Machine-learning estimates, not calculations

ML-predicted r2SCAN+rVV10 predicts that Ti3Al(0001) [P63/mmc] with an YPt3(111) [Pm-3m] overlayer has a work of separation of 4.69 J/m². ML-predicted r2SCAN+rVV10 predicts that Al(111) deposited on Pd-terminated delafossite-structured PdCoO2(0001) (remark: this method has passed no lab check, and failed one on pairs that react) has a work of separation of 5.27 J/m².